According to ML-r²SCAN+rVV10 on a learned potential's paths, dysprosium vacancy hopping in Hg5DyCl11 (space group C2/m) (ion charge: 1, path: the easiest) has a migration barrier of 2.07 eV.
At the ML-r2SCAN level, Ca2NaIO6 (space group Pnnm) shows an electron effective mass of 0.66 m_e.
According to ML-HSE06, Cu3TlBaCs3F15 (space group P-1) has an electronic permittivity of 2.85.
At the ML-r²SCAN and r²SCAN+rVV10 level, Al2Ba5Sb6 (space group Pbam) shows an electronic permittivity of 10.6.
At the ML-r²SCAN+rVV10 level, Zn2OSe (010) (space group P2_1) shows an ionization potential of 6.01 eV.
At the ML-HSE06 level, the (100) surface of Ba3Ga(CO3)F7 (space group Cmcm) (from the bulk band edges) shows an ionization potential of 7.18 eV.
According to an ML model of the study of adsorption in HSE06+D4 (starting from r²SCAN's structures), ZnMo5Ta6 (001) (space group Immm) has an adsorption energy of HCOO by HSE06+D4 of -3.35 eV.
According to ML-HSE06, W2LiO4 (space group P2/m) has a predicted band gap of 0.91 eV.
At the ML-r2SCAN level, amorphous Ni87N10Sc3 (remark: a learned potential made the glass) shows a density of 8.35 g/cm³.
According to ML-r2SCAN, NbAl2InAg3 (space group C2/m) has a plasma frequency of 3.89 eV.
At the ML-r2SCAN level, AlGaSmLaO6 (110) (space group Pc) shows a surface energy of 1.50 J/m2.
According to ML-r²SCAN+D3, S-Ge-As-Se glass (22 at.% Ge, 14 at.% As and 12 at.% Se, balance S) (remark: a learned potential made the glass) has a formation energy of -0.19 eV/atom.